Estimated by a model fitted to DFT

Crystal  Space group  Case  Functional  Remark  Result
rutile SnO2  -  Mn on Sn's site next to a vacancy of Sn  ML-estimated HSE06  shallow levels aren't counted  +1/0 thermodynamic level (from VBM) 1.03 eV
α-quartz SiO2  -  P-on-Si substitution paired with Sb substituting for Si at nearest-neighbour distance  estimated HSE06  shallow levels aren't counted  ε(+2/0) above the valence band maximum 3.35 eV
wurtzite AlN  -  nearest-neighbor pair of a Ba atom occupying an Al site and an Ag_Al substitution  surrogate HSE06  shallow levels aren't counted  location of ε(0/-1) above the valence band edge 1.5 eV
bulk 2H-WSe2  -  nearest-neighbor pair of a Si_W substitution and substitutional calcium on the tungsten sublattice  estimated HSE06  shallow levels aren't counted  thermodynamic -1/-2 level above the valence band 0.69 eV
bixbyite In2O3  -  Be_In-Mg_In pair  ML-predicted HSE06  shallow levels aren't counted  E(+1/0) − E_VBM 0.84 eV
diamond cubic Si  Fd-3m  first-neighbour pair formed by substitutional Na on the Si site and As occupying one Si site  estimated HSE06  shallow levels aren't counted  location of ε(+1/0) above the valence band edge 0.19 eV
sinoite (Si2N2O)  -  Ni occupying one Si site directly beside Ga on the N sublattice  estimated HSE06  shallow levels aren't counted  transition level above valence band (+3/+2) 0.3 eV
rutile GeO2  P42/mnm  Y in place of one Ge atom beside substitutional Ga on the O sublattice  ML-HSE06  shallow levels aren't counted  0/-1 level, VBM-referenced 2.9 eV
cubic CeO2  -  nearest-neighbor pair of an extra, interstitial carbon atom and iron in place of one cerium atom  estimated HSE06  shallow levels aren't counted  0/-2 level, VBM-referenced 3.04 eV
A-type La2O3  -  1NN complex of one Se atom in place of a host O atom with Se substituting for O  surrogate HSE06  shallow levels aren't counted  ε(0/-2) referenced to the valence band edge 5.19 eV
monoclinic ZrO2  -  extra C atom between lattice sites with Y occupying one Zr site as its nearest neighbour  ML-estimated HSE06  shallow levels aren't counted  +3/0 thermodynamic level (from VBM) 3 eV
bulk 2H-WS2  -  B_W-Li_i complex  estimated HSE06  shallow levels aren't counted  0/-1 level relative to the VBM 0.19 eV
wurtzite GaN  P63mc  Lu on Ga's site next to Nb on Ga's site  ML-estimated HSE06  shallow levels aren't counted  +2/+1 level relative to the VBM 2.08 eV
crystalline InGaZnO4, with Ga and Zn ordered in rows  -  Sc occupying one Ga site and the W_Ga substitutional defect side by side  surrogate HSE06  shallow levels aren't counted  energy of the +2/+1 transition above the valence band top 2.57 eV
α-Al2O3  -  Zr substituting for Al and one Fe atom in an interstitial position side by side  surrogate HSE06  shallow levels aren't counted  location of ε(0/-1) above the valence band edge 7.14 eV
bixbyite Sc2O3  -  Mg on Sc's site next to interstitial Cl  ML-predicted HSE06  shallow levels aren't counted  ε(+2/+1) above the valence band maximum 0.44 eV